formula  functional  remark  Schottky barrier Φ$_n$ [eV]
TaC (100)/monolayer WSi$_2$N$_4$ junction  ML-r²SCAN+rVV10 with HSE06 band edges  this method failed a lab check  0.4